Estimates, from a fitted model

# ML-estimated elastic constant c13 [gigapascals]; ML-estimated shear modulus G [GPa]
Fe<sub>5</sub>SiSn<sub>2</sub>: 52 51
Bi0.63In1.37Se3: 17 16.7
V0.11Se2Cl0.89 [R3m]: 11 7.1
K<sub>0.5</sub>Rb<sub>0.5</sub>TlF<sub>4</sub>: 23 15.6
K3FeF5: 26 17.7
BaDy<sub>2</sub>ClO<sub>2</sub>F<sub>3</sub>: 59 42.4
Mg<sub>0.982</sub>Cd<sub>0.018</sub>O<sub>2</sub>H<sub>2</sub>: 9 36.7
F2: 2.7 3.52
InLuRu<sub>2</sub>Ta<sub>10</sub>Ti: 120 74
PrZn<sub>2</sub>: 41 22.9
Sm<sub>0.92</sub>Y<sub>0.08</sub>: 23 19.5
Mn0.9Ge0.1 [P63/mmc]: 35 71
YGa2Co2C: 90 66
MgGe<sub>3</sub>O<sub>7</sub>: 100 57